Surrogate-model predictions

Crystal  Symmetry  Case  Theory  Result
monoclinic HfO2  P21/c  As in place of one Hf atom next to substitutional Ti on the Hf sublattice  ML-estimated HSE06  binding energy (positive if they attract) (As_Hf(-3) + Ti_Hf(-1) → As_Hf–Ti_Hf(-4)) -0.29 eV
C  Fd-3m  Ge_C-V_C complex  estimated HSE06  charge-conserving binding energy for Ge_C(0) + v_C(-2) → Ge_C–v_C(-2) 8.46 eV